Calculated results with some random noise added

α-quartz SiO2 (space group P3221), C-on-Si substitution and Sn at a site normally held by Si on neighbouring sites by approximate HSE06 → binding energy (positive if they attract) (Fermi level at mid-gap) 0.65 eV
cubic CaF2, nearest-neighbor pair of interstitial H and substitutional Y on the Ca sublattice by approximate HSE06 (remark: the host may rearrange around Y_Ca–H_i(-1); the host may rearrange around Y_Ca–H_i(-2)) → -1/-2 charge-state transition energy above the VBM 9.4 eV
polar orthorhombic HfO2, H at an interstitial site with La occupying one Hf site as its nearest neighbour by approximate HSE06 → neutral complex dissociation energy 5.18 eV
bixbyite In2O3, nearest-neighbour configuration of substitutional Mg on the In site and Mo occupying one In site by approximate HSE06 (remark: at or just beyond a band edge in HSE06) → transition level below conduction band (+1/0) 0 eV
quartz-type GeO2, substitutional P on the Ge site next to the Al-on-Ge substitution by approximate HSE06 (remark: the host may rearrange around P_Ge(-1)) → binding energy evaluated at the conduction band's bottom 0.69 eV
MgO, diffusing Pd interstitials [+2], rock-salt by approximate r2SCAN → long-range migration barrier (in all three dimensions) 1.26 eV
HfZrO4 (space group Pc), nearest-neighbour configuration of a single Mg atom replacing Hf and one Ta atom in place of a host Hf atom, an ordered alloy by approximate HSE06 (remark: the host may rearrange around Mg_Hf(0)) → binding energy with pair and constituents neutral 4.22 eV
wurtzite GaN, C on Ga's site next to a vacancy of N by approximate HSE06 (remark: C_Ga–v_N can rearrange into a lower defect) → neutral complex dissociation energy 2.24 eV
diamond, Be_C-Mg_C pair by approximate HSE06 → binding energy of the complex formed via Be_C(-1) + Mg_C(0) → Be_C–Mg_C(-1) 5.38 eV
GaSb, W on interstitial sites carrying total charge 0, zinc-blende by approximate HSE06 (remark: At the highest saddle the closed shell isn't the lowest electronic state; If the spin changes on the way, to 2 unpaired electrons, the barrier in r2SCAN in the smaller cell could be as low as 1.24 eV; In r2SCAN, in the smaller cell, this record's own spin lies at only 1.50 eV at the highest saddle of the path with 2 unpaired electrons; If the spin changes on the way, to 4 unpaired electrons, the barrier in HSE06 could be as low as 1.10 eV) → migration barrier (in all three dimensions) 1.77 eV
bixbyite Sc2O3, C on interstitial sites carrying total charge +4 by approximate HSE06 → long-range migration barrier (in all three dimensions) 1.28 eV
silicon, As_Si-C_Si complex by approximate HSE06 → +1/0 level, VBM-referenced 1.1 eV